# Machine-learning estimates for materials that may not exist

With ML-hybrid DFT (HSE06), we obtain for N replacing S in zinc(II) sulfide (No. 160) (remark: further charges may be stable) an acceptor level (0/-) above Ev of 0.42 eV.
Calculations on VTa₃O₁₀ (No. 81) with ML-DFT (r2SCAN) yield a B0 of 117 GPa.
With ML-r2SCAN+rVV10, we obtain for amorphous Si63Ca25B12 oxide (remark: a learned potential made the glass) a mass density of 2.49 g/cm3.
Calculations on the (2 0 1) face of IrNi₃V (No. 8) with ML-BEEF-vdW, on RPBE's structures yield a S adsorption energy (BEEF-vdW) of -2.36 eV.
Calculations on niobium diarsenide (001)/indium oxide (110) with ML-r2SCAN+rVV10 with HSE06 band edges (remark: this method failed a lab check) yield an electron barrier height of -0.39 eV.
With ML-r2SCAN+rVV10, we obtain for La3GaO6 (R-3) a B0 of 133 GPa.
With ML-DFT (r2SCAN), we obtain for Pr8O8Te3Se (P4/mmm) (remark: without LO-TO splitting) a highest Γ-point phonon frequency of 551 cm-1.
With ML-r2SCAN+rVV10, we obtain for a dilute W dopant in phosphorus (No. 166) a solution energy relative to the elemental solute of 1.60 eV.